Q: What does ML-DFT-HSE06 give for Ba₃Br₅I (space group C2/c)?
A: The predicted band gap is 5.31 eV.